Estimated by a model fitted to DFT

[surrogate r2SCAN+rVV10] bcc W(110) on a Rb2PtS2(001) substrate (remark: this method failed a lab check: work of separation): ideal work of separation (W_sep) = 0.48 J m-2
[surrogate r2SCAN+rVV10] B13C2(01-12) on a Ti3Al(0001) substrate: ideal work of separation (W_sep) = 5.37 J m-2
[surrogate r2SCAN+rVV10] HfN(100) on a SnF3(100) substrate (remark: this method failed a lab check: work of separation): ideal work of separation (W_sep) = 1.49 J m-2
[surrogate r2SCAN+rVV10] SrAs(10-10) on a GaSb(110) substrate: ideal work of separation (W_sep) = 1.01 J m-2
[surrogate r2SCAN+rVV10] Fm-3m Ir2P(100) on Cmcm HfTe5(010): ideal work of separation (W_sep) = 1.42 J m-2
[surrogate r2SCAN+rVV10] Mo3Si(100) on a MgBe2N2(0001) substrate (remark: this method failed a lab check: work of separation): ideal work of separation (W_sep) = 1.46 J m-2
[surrogate r2SCAN+rVV10] ZnFe2O4(100) on a hexagonal ZnS(10-10) [4H polytype] substrate: ideal work of separation (W_sep) = 0.95 J m-2
[surrogate r2SCAN+rVV10] I4/mcm Nb5Ge3(211) on C2/m TiO(001): ideal work of separation (W_sep) = 2.89 J m-2
[surrogate r2SCAN+rVV10] LaZn5(10-10) on a NbGe2(10-10) substrate: ideal work of separation (W_sep) = 2.78 J m-2
[surrogate r2SCAN+rVV10] MnAs(10-11) on a Nb3Sn(111) substrate: ideal work of separation (W_sep) = 2.94 J m-2
[surrogate r2SCAN+rVV10] Rh(100) on a CaZn2As2(10-11) substrate (remark: this method failed a lab check: work of separation): ideal work of separation (W_sep) = 2.34 J m-2
[surrogate r2SCAN+rVV10] LaPb3(110) on a LaZn5(0001) substrate: ideal work of separation (W_sep) = 1.86 J m-2